{"formula": "trigonal ZnCd3S4", "sg": "P3m1, No. 156", "case": "temperature: 300", "xc": "ML-r2SCAN meta-GGA", "isotopically pure average lattice thermal conductivity at 300 K (r2SCAN, BTE) [W m-1 K-1]": 8}
{"formula": "orthorhombic NiHfS3", "sg": "Pnma, No. 62", "xc": "ML-r2SCAN+rVV10", "isotopically pure average lattice thermal conductivity at 300 K (r2SCAN, BTE) [W m-1 K-1]": 7}